Estimates for ideal, clean interfaces

compound; functional; remark; result
cubic C(100) on orthorhombic ZrO2(100); ML-predicted r²SCAN+rVV10; -; work of separation per unit area 2.73 J/m2
cubic TiRe(110) on cubic SrSe(100); ML-predicted r²SCAN+rVV10; this method failed a lab check: work of separation; work of separation per unit area 1.42 J/m2
Al(001) on PbO(001) (litharge structure); ML-predicted r²SCAN+rVV10; this method failed a lab check: a work of adhesion's change between two substrates; interface separation energy 0.4 J/m2
hexagonal Zr(0001) on rhombohedral KSmS2(10-14); ML-predicted r²SCAN+rVV10; this method failed a lab check: work of separation; work of separation per unit area 1.52 J/m2
hexagonal Zr5Si3(10-10) on orthorhombic LaLuO3(100); ML-predicted r²SCAN+rVV10; this method failed a lab check: work of separation; work of separation per unit area 2.21 J/m2
P4/mmm TiAl(001) on I-42d AgAlSe2(110); ML-predicted r²SCAN+rVV10; this method failed a lab check: work of separation; work of separation per unit area 2.75 J/m2
ζ-Fe2N-structured W2C(111)/Ce(111) interface; ML-predicted r²SCAN+rVV10; this method has passed no lab check, and failed one on pairs that react; interface separation energy 3.69 J/m2
R3c BiAlO3(11-20) on Fm-3m Mg2Si(110); ML-predicted r²SCAN+rVV10; -; work of separation per unit area 2.07 J/m2
tetragonal InGaSb2(001) [zincblende (100)] on tetragonal MgF2(110); ML-predicted r²SCAN+rVV10; -; work of separation per unit area 0.4 J/m2
orthorhombic ZrGe(001) on hexagonal TiB2(0001); ML-predicted r²SCAN+rVV10; -; work of separation per unit area 3.99 J/m2
rock salt-structured HfN(001)/Ir(001) interface; ML-predicted r²SCAN+rVV10; this method has passed no lab check, and failed one on pairs that react; interface separation energy 4.56 J/m2
orthorhombic perovskite-structured CaSnO3(001)/Be(0001) interface; ML-predicted r²SCAN+rVV10; this method failed a lab check: a work of adhesion's change between two substrates; interface separation energy 2.65 J/m2
tetragonal ZrGeO4(112) on cubic NaBr(100); ML-predicted r²SCAN+rVV10; -; work of separation per unit area 0.45 J/m2
Fm-3m Co2FeAl(110) on Fm-3m MgSe(100); ML-predicted r²SCAN+rVV10; this method failed a lab check: work of separation; work of separation per unit area 1.01 J/m2
monoclinic MgWO4(010) on monoclinic HgCdO2(11-1); ML-predicted r²SCAN+rVV10; -; work of separation per unit area 0.84 J/m2
orthorhombic Sc2Se3(001) on tetragonal InGaSb2(100) [zincblende (110)]; ML-predicted r²SCAN+rVV10; -; work of separation per unit area 0.47 J/m2
monoclinic CuAl(001) on cubic CoSi(100); ML-predicted r²SCAN+rVV10; -; work of separation per unit area 2.85 J/m2
cubic VIr3(100) on cubic ScRh3(100); ML-predicted r²SCAN+rVV10; -; work of separation per unit area 7.21 J/m2
cubic AuZn(111) on monoclinic Cu2GeS3(010); ML-predicted r²SCAN+rVV10; this method failed a lab check: work of separation; work of separation per unit area 1.32 J/m2
cubic KMgH3(100) on tetragonal BaTe3(001); ML-predicted r²SCAN+rVV10; -; work of separation per unit area 0.53 J/m2
cubic perovskite-structured SrMoO3(110)/Pt3Sn(111) interface; ML-predicted r²SCAN+rVV10; this method has passed no lab check, and failed one on pairs that react; interface separation energy 1.51 J/m2
Ga2O3(11−20) (corundum type)/Fe(110) interface; ML-predicted r²SCAN+rVV10; this method failed a lab check: a work of adhesion's change between two substrates; interface separation energy 2.15 J/m2
cubic HoHg(100) on tetragonal ZnGa2Te4(100); ML-predicted r²SCAN+rVV10; this method failed a lab check: work of separation; work of separation per unit area 2.03 J/m2
matlockite-structured LaOBr(001)/Ca(001) interface; ML-predicted r²SCAN+rVV10; this method failed a lab check: a work of adhesion's change between two substrates; interface separation energy 0.43 J/m2